Surrogate-model predictions

Task: estimate the ML-predicted HSE06 result for a Co interstitial beside Ti at a Hf site in HfO2 (Pca21).
Answer: complex binding energy for total charge 0 0.65 eV